Estimates, from a fitted model

# ML-estimated band-gap energy [eV]; ML-estimated polycrystalline bulk modulus [GPa]; ML-estimated atomic volume Ω [Å^3]
CuGe3PbS6: 1.6 39 22.0
La3Ge10Br3O13: 3.0 46 18.25
WS1.92Bi0.08: 1.5 58 18.58
Cs2KGaBr6: 3.8 13 36.4
Na3SBr0.13F0.87: 4.1 37 18.35
InGeS0.04Te2.96: 0.9 33 31.2
Mg2Ga2Se5: 2.4 41 23.5
Mo0.09W0.91S1.44Se0.56: 1.9 58 18.44